## ordered Rb0.25K0.5Na0.25Br (space group No. 63)
ML-r2SCAN+rVV10 results
mean electron effective mass: 0.41 electron masses

## Pm-3m YAg(100) on R-3c Al2O3(0001)
ML-r2SCAN+rVV10 with HSE06 band edges results
remark: this method failed a lab check
electron barrier: 2.75 eV

## CsGdCr2O8 (space group No. 14)
ML-r2SCAN results
mean electron effective mass: 6.2 electron masses

## Mg2ZnTe3 (space group No. 12)
ML-r2SCAN+rVV10 results
mean electron effective mass: 0.32 electron masses

## a-Mg–Ge–Sb–Te–O (22 at.% Mg, 43 at.% Ge, 6 at.% Sb, 20 at.% Te and 9 at.% O)
ML-HSE06 results
remark: a learned potential made the glass
estimated gap without tail states: 1.85 eV

## I4/mcm Mo5Si3(100) on P21 HfZrO4(001) [ferroelectric hafnia (100)]
ML-r2SCAN+rVV10 with HSE06 band edges results
remark: this method failed a lab check
electron barrier: 1.44 eV

## InP0.625As0.375/Ge heterostructure grown on GaAs(110)
ML-HSE06 + SOC results
remark: this method failed a lab check
electron barrier from the first layer into the second: 0.22 eV

## CuGa(CO3)2 (space group No. 5)
ML-r2SCAN+U results
mean electron effective mass: 0.89 electron masses

## Hf3Au (space group No. 223)
ML-r2SCAN, quasi-harmonic to first order results
mean linear thermal expansion at 300 K by r2SCAN: 7.8 10⁻⁶/K

## FrC2AsH6Se2 (space group No. 15)
ML-r2SCAN results
hole mass: 3.5 m_e

## B6P (boron subphosphide) (space group No. 63)
ML-r2SCAN results
formation energy: -0.27 eV per atom

## CdTe0.125Se0.875/In0.125Al0.875As0.25Sb0.75 heterostructure grown on GaSb(001)
ML-HSE06 + SOC results
remark: this method failed a lab check
electron barrier from the first layer into the second: 1.13 eV

## Ga4SnTe8 (space group C2/m), (20-1) surface, from the bulk band edges
ML-r2SCAN results
ionization potential: 5.04 eV

## Rb2Sr15Ca8Br48 (space group No. 139)
ML-r2SCAN+rVV10 results
hole mass: 4.8 m_e

## Na5ReN4 (space group No. 59)
ML-r2SCAN+rVV10 results
bulk modulus: 53 GPa

## Ga0.3125Al0.6875Sb/InSb0.125P0.875 heterostructure grown on InP(001)
ML-HSE06 + SOC results
remark: this method failed a lab check
electron barrier from the first layer into the second: -0.68 eV